ML-r²SCAN gives WVNb2 (Fm-3m) (remark: probably metallic, and in good metals electrons carry most of the heat) a minimum lattice thermal conductivity of 0.85 W/(m K).
ML-r²SCAN predicts that Mn2IrO5 (C2/c) (remark: probably metallic, and in good metals electrons carry most of the heat) has a minimum lattice thermal conductivity of 1.44 W/(m K).